# Output of a DFT surrogate for known or invented materials (not simulated directly)

ML-RPBE run on (01-18) Ti5Al2C3 MAX phase surface finished: DFT (RPBE) adsorption energy for H* = -0.90 eV
ML-r2SCAN run on (2 0 1) Ba5Ti4Si2Ge9 surface (C2221) finished: DFT-r2SCAN adsorption energy of atomic oxygen = -2.16 eV
ML-RPBE run on (0 1 0) Y2GeGa surface (Cmcm) finished: DFT (RPBE) adsorption energy for H* = -0.24 eV
ML-r2SCAN run on (0001) Zr5C4S surface (R-3m) finished: DFT-r2SCAN adsorption energy of atomic hydrogen = -1.21 eV
ML-RPBE run on (0001) IrLi surface (R3m) finished: DFT (RPBE) adsorption energy for H* = -0.47 eV
ML-r2SCAN run on FeSbO4 (R-3m), (21-31) surface finished: DFT-r2SCAN adsorption energy of atomic hydrogen = -1.39 eV
an ML model of the study of adsorption in HSE06+D4 (starting from r²SCAN's structures) run on (10-14) MoTiC2 surface (R-3m) finished: ΔE_ads(OH) at the HSE06-D4 level = -0.21 eV
an ML model of the study of adsorption in HSE06+D4 (starting from r²SCAN+rVV10's structures) run on (1 3 1) La3YCu2Se7 surface (Cmmm) finished: sulfur adsorption energy E_ads at the HSE06-D4 level = -0.54 eV
an ML model of the study of adsorption in HSE06 (starting from r²SCAN's structures) run on (1 1 2) InGeSb surface (I4/mmm) finished: adsorption energy E_ads of H at the HSE06 level = 0.04 eV
an ML model of the study of adsorption in HSE06 (starting from r²SCAN's structures) run on Hf2TaCo2 (R-3m), (01-15) surface finished: energy of adsorption of CO from the Heyd–Scuseria–Ernzerhof (HSE06) functional = -2.77 eV
ML-RPBE run on (3 1 0) TmMn7 surface (I4/mmm) finished: DFT (RPBE) adsorption energy for H* = -0.68 eV
ML-RPBE run on (0 1 0) Ni8RhPt3Ir4O32 surface (Pmm2) finished: *OOH adsorption energy ΔE from RPBE = 4.07 eV